The numbers that follow are not calculations or measurements: all are machine-learned estimates of what the specified method would give. Some random noise has been added.

Turning to an interface between amorphous Y0.6B0.4O1.5 and Si(001) containing a single Te atom replacing Si (remark: an idealized interface; a learned potential made the glass), the ML-r2SCAN segregation energy (dopant energy at the best interface site minus that inside the semiconductor) amounts to about -0.6 eV.
ML-r2SCAN dopant segregation energy (positive if the dopant prefers the semiconductor interior to every interface site) for one H atom in an interstitial position at the amorphous Lu0.8Ti0.2O1.6/Si(001) interface (remark: an idealized interface; a learned potential made the glass): about -0.92 eV.
The ML-r2SCAN segregation energy per dopant atom for Zn at a site normally held by Ge at the buried interface of NbB-covered Ge(111) (remark: an idealized interface) is -0.5 eV.
In the ML-r2SCAN description of B substituting for Ge at the Sr (fcc)/Ge(001) interface (remark: an idealized interface), the best-site segregation energy is about -0.52 eV.
Checked the ML-r2SCAN interfacial segregation energy for an interface between ScPd3 and Si(111) containing Sc at an interstitial site (remark: an idealized interface) and got about -2.7 eV.
Result for interstitial Ag at the buried interface of VGe2-covered Si(111) (remark: an idealized interface), ML-r2SCAN level, solute segregation energy (energy with the dopant at its preferred interface site less that with it in the semiconductor): -2.0 eV.
The dopant segregation energy (best interface site relative to the semiconductor interior, negative if the interface is preferred) obtained with ML-r2SCAN for the Ni interstitial at the interface of Si(110) with an overlayer of Mg (hcp) (remark: an idealized interface) is -0.92 eV.
Note on Ni at an interstitial site at the boundary between Si(111) and a film of Hf3Si2 (remark: an idealized interface): segregation energy (negative when the best interface site is more stable than a site inside the semiconductor) with ML-r2SCAN is -1.53 eV.
Estimated interfacial dopant segregation energy for interstitial F at the plane of contact between TiAl3 and Si(001) (remark: an idealized interface) (ML-r2SCAN): -1.1 eV.
[ML-r2SCAN] The best-site segregation energy (interface minus semiconductor interior) for the O interstitial at the Ge(111) face beneath a layer of Cr (remark: an idealized interface) is -1.33 eV.
For the Mg-on-Ge substitution at the Ge(110) face beneath a layer of YSi (CrB type) (remark: an idealized interface), the segregation energy (best interface site versus semiconductor bulk, negative values favour pile-up) expected from ML-r2SCAN is -1.2 eV.
Within the ML-r2SCAN approximation, the segregation energy for the Mg-on-Si substitution at the Si(001) face beneath a layer of YH2 (remark: an idealized interface) takes the value -1.5 eV.
